ML-DD-r²SCANH with spin-orbit coupling predicts that BeCdS2 [I-42d] has an estimated bandgap of 4.11 eV.